Machine-learning estimates, not calculations

h-BN in P63/mmc, Zn on B's site next to interstitial Fe by surrogate HSE06 => binding energy of the complex formed via Zn_B(0) + Fe_i(+1) → Zn_B–Fe_i(+1) 2.52 eV
zinc-blende GaAs, Li_i-Li_i pair by ML-HSE06 => binding energy at E_F = mid-gap -0.3 eV
alpha-Al2O3, 1NN complex of In on the Al sublattice with substitutional La on the Al site by surrogate HSE06 => binding energy (positive if they attract) (In_Al(0) + La_Al(+1) → In_Al–La_Al(+1)) 0.24 eV
polar orthorhombic HfO2, complex of one Ca atom in place of a host Hf atom and one Y atom in place of a host Hf atom at nearest-neighbour separation by ML-HSE06 => stabilization energy of the pair in Ca_Hf(0) + Y_Hf(-1) → Ca_Hf–Y_Hf(-1) 0.3 eV